Values estimated by a neural network (not simulated directly).

We ran ML-r2SCAN on amorphous SiO2/HfO2 with an oxide layer of 75% Th and 25% Nb (remark: a learned potential made the glass; this method failed a lab check; the HfO2 is largely crystalline) and found that its threshold voltage shift ΔVth is -0.29 V. When LaCeH₂Br₄ (P-6m2) is calculated with ML-HSE06, the estimated band gap is 4.0 eV.